# Predictions of a model fitted to DFT (not first-principles results)

With ML-DFT-r2SCAN, we obtain for tetragonal Cd2Tl5 (I4/mmm) an energy of formation of 0.02 eV/atom.
With ML-DFT-r2SCAN, we obtain for rhombohedral Au2Ge9LiSr6 (R3m) a predicted band gap of 0.00 eV.
With ML-DFT-r2SCAN, we obtain for monoclinic AcAl3Ca3Ge5 (C2) a plasma frequency of 1.97 eV.
With ML-r²SCAN+rVV10, we obtain for tetragonal Cu2CdSiTe4(110) on perovskite LaRhO3(100) (remark: this method failed a lab check) a work of separation of 1.19 J/m².
Calculations on Sc2ZrSnO6 (R3) with ML-DFT-HSE06 yield a predicted band gap of 3.62 eV.
With ML-r²SCAN+U, we obtain for the (001) surface of YbAs4O8 (C2) (from the bulk band edges) an ionization energy of 4.87 eV.
With ML-r²SCAN+rVV10, we obtain for triclinic C13H11ClF5 (P-1) a hole mass of 8.8 m_e.
With ML-DFT-r2SCAN, we obtain for amorphous Ge62Mg38 oxynitride with 22% N (remark: a learned potential made the glass) a static dielectric constant of 9.9.
With ML-DFT-HSE06, we obtain for Ge_P in orthorhombic InP3Si (Pnma) (remark: further charges may be stable) a transition level above valence band (+1/0) of 0.01 eV.
Calculations on orthorhombic Br14La2Na2Sn2V (I222) with ML-r²SCAN+U yield a mean electron mass of 12.2 m_e.
With ML-B3LYP, we obtain for monoclinic Hf2K3LiS6 (C2/m) an electronic permittivity of 4.75.
Calculations on triclinic C8H12Ga2O3 (P-1) with ML-DFT-HSE06 yield a predicted band gap of 5.43 eV.
With ML-r²SCAN+rVV10 with HSE06 band edges, we obtain for Ni(111) on Li2O(111) (antifluorite type) an electron barrier of 5.03 eV.
Calculations on In0.1875Ga0.8125As/Cd0.625Mg0.375S0.0625Se0.9375 on In0.125Ga0.875As(001) with ML-HSE06 + SOC (remark: this method failed a lab check) yield an electron barrier from the first layer into the second of 0.01 eV.
With ML-DFT-r2SCAN, we obtain for Mn6TaAl5 (Immm) a predicted band gap of 0.00 eV.
With ML-r²SCAN+U, we obtain for the orthorhombic BH2NO (010) surface (Pna21) an ionization energy of 5.75 eV.